ML-r2SCAN+rVV10 with HSE06 band edges gives the NiAl(110)/Ga₂O₃(0001) (corundum type) interface a ΦBn of 0.9 eV.